Surrogate-model predictions

{"formula": "zinc-blende GaP", "case": "tantalum on the gallium site paired with tantalum substituting for gallium", "xc": "surrogate HSE06", "fixed-charge binding energy (q = -1) [eV]": 0.62}
{"formula": "alpha-BeO", "case": "interstitial Co next to interstitial Fe", "xc": "surrogate HSE06", "energy lowering upon pairing, Co_i(-3) + Fe_i(-2) → Co_i–Fe_i(-5) [eV]": -0.1}
{"formula": "wurtzite AlN", "case": "Mg_Al substitutional defect adjacent to Ta substituting for Al", "xc": "ML-predicted HSE06", "binding energy of the pair in charge state 0 [eV]": 0.66}
{"formula": "alpha-quartz SiO2", "sg": "P3221", "case": "substitutional C on the O site immediately neighbouring the O interstitial", "xc": "surrogate HSE06", "binding energy (positive if they attract) (C_O(-2) + O_i(-2) → C_O–O_i(-4)) [eV]": -2.24}
{"formula": "polar orthorhombic HfO2", "case": "complex of the K-on-Hf substitution and La at a site normally held by Hf at nearest-neighbour separation", "xc": "ML-predicted HSE06", "neutral binding energy [eV]": 0.61}
{"formula": "2H-MoS2", "case": "substitutional Na on the Mo site next to the S vacancy", "xc": "estimated HSE06", "binding energy (positive if they attract) (between neutral defects) [eV]": 1.68}
{"formula": "crystalline InGaZnO4, with Ga and Zn ordered in rows", "case": "Ag-on-Ga substitution paired with the Na_In substitutional defect at nearest-neighbour distance", "xc": "surrogate HSE06", "binding energy (positive if they attract) (Ag_Ga(0) + Na_In(-2) → Ag_Ga–Na_In(-2)) [eV]": 0.34}
{"formula": "ceria (CeO2)", "sg": "Fm-3m", "case": "Hf on the Ce site paired with a H atom at an interstitial site", "xc": "surrogate HSE06", "binding energy (positive if they attract) (between neutral defects) [eV]": 0.32}
{"formula": "α-Al2O3", "case": "substitutional Ca on the Al sublattice paired with Se replacing an O atom", "xc": "ML-estimated HSE06", "binding energy (positive if they attract) (Ca_Al(-1) + Se_O(+2) → Ca_Al–Se_O(+1)) [eV]": 1.77}
{"formula": "wurtzite ZnO", "case": "Hf on Zn's site next to Mo on Zn's site", "xc": "estimated HSE06", "charge-neutral pair binding energy [eV]": -0.19}
{"formula": "diamond (C)", "case": "Au on C's site next to H on C's site", "xc": "ML-HSE06", "E_B (neutral) [eV]": 6.24}
{"formula": "diamond-cubic Ge", "sg": "Fd-3m", "case": "Be_Ge-F_i complex", "xc": "ML-estimated HSE06", "binding energy (positive if they attract) (Fermi level at mid-gap) [eV]": 0.74}
{"formula": "fluorite CaF2", "case": "W_Ca substitutional defect directly beside the H_i defect", "xc": "surrogate HSE06", "binding energy (positive if they attract) (W_Ca(0) + H_i(-1) → W_Ca–H_i(-1)) [eV]": 1.32}
{"formula": "diamond cubic Si", "sg": "Fd-3m", "case": "S on Si's site next to interstitial vanadium (V, which isn't a vacancy)", "xc": "surrogate HSE06", "binding energy Eb (S_Si^0 + vanadium_i^0 → (S_Si-vanadium_i)^0, > 0 is attractive) [eV]": 1.65}
{"formula": "bixbyite In2O3", "sg": "Ia-3", "case": "Hf substituting for In with the Ag-on-In substitution as its nearest neighbour", "xc": "surrogate HSE06", "energy lowering upon pairing, Ag_In(-1) + Hf_In(+1) → Ag_In–Hf_In(0) [eV]": 0.63}
{"formula": "monoclinic ZrO2", "case": "Ba_Zr substitutional defect as a nearest neighbour of substitutional Y on the Zr site", "xc": "ML-HSE06", "neutral-state association energy [eV]": 0.66}
{"formula": "zinc-blende CdTe", "sg": "F-43m", "case": "Sn at a site normally held by Cd directly beside a single F atom replacing Te", "xc": "ML-HSE06", "energy released by the reaction F_Te(+1) + Sn_Cd(0) → F_Te–Sn_Cd(+1) [eV]": 0.86}
{"formula": "argutite (GeO2)", "case": "nearest-neighbour configuration of the Si-on-Ge substitution and C on the O sublattice", "xc": "estimated HSE06", "binding energy for C_O(+4) + Si_Ge(0) → C_O–Si_Ge(+4) [eV]": 0.5}
{"formula": "wurtzite GaN", "case": "nearest-neighbour pair of Si substituting for Ga and a single N vacancy", "xc": "ML-HSE06", "binding energy associated with Si_Ga(+1) + v_N(-1) → Si_Ga–v_N(0) [eV]": 0.29}
{"formula": "rhombohedral LaAlO3", "case": "Ga on the La sublattice and the N_O substitutional defect side by side", "xc": "ML-HSE06", "binding energy (positive if they attract) (between neutral defects) [eV]": 0.44}
{"formula": "zinc-blende ZnTe", "case": "substitutional Ge on the Zn site directly beside Mg at a site normally held by Zn", "xc": "surrogate HSE06", "reaction energy gain for Ge_Zn(0) + Mg_Zn(0) → Ge_Zn–Mg_Zn(0) [eV]": 0.15}
{"formula": "h-BN", "sg": "P63/mmc", "case": "complex of lithium on the boron site and phosphorus at a boron site", "xc": "ML-estimated HSE06", "binding energy (positive if they attract) (Li_B(0) + P_B(+2) → Li_B–P_B(+2)) [eV]": 1.43}
{"formula": "β-Ga2O3", "case": "vacancy of Ga next to interstitial K", "xc": "estimated HSE06", "energy lowering upon pairing, v_Ga(-2) + K_i(+1) → v_Ga–K_i(-1) [eV]": 2.36}
{"formula": "beta-trisilicon tetranitride", "case": "defect pair of the vanadium interstitial and B at the Si position", "xc": "ML-estimated HSE06", "Eb for B_Si¹⁻ + vanadiumᵢ¹⁻ ⇌ (B_Si-vanadiumᵢ)²⁻ (> 0 is attractive) [eV]": -0.03}